ML-r2SCAN+rVV10 with HSE06 band edges gives the rutile-structured MgF2(101)/Au(001) interface a Schottky barrier height for electrons of 3.82 eV.
ML-r2SCAN with HSE06 band edges predicts that the Hf2Si/AlGaAs2(001) contact (remark: this method failed a lab check) has a Schottky barrier height for electrons of 0.81 eV.